# Approximate values from a learned model for real and hypothetical materials (not first-principles results)

We ran ML-r²SCAN+U on Cu3VO3 (P63/mmc) and found that its second-order elastic constant C44 is 18.6 GPa.
When RbNH2SO3 (Pbcm) is calculated with ML-r²SCAN shifted to the HSE06 gap, the estimated energy difference ΔE (absorption onset minus band gap) is 1.104 eV.